Estimates for ideal, clean interfaces

We ran ML-estimated r2SCAN+rVV10 on a NaMgF$_{3}$ (001) (Pnma)/NdAlO$_{3}$ (10$\bar{1}$4) (R$\bar{3}$c) stack and found that its separation work is 2.2 J m-2.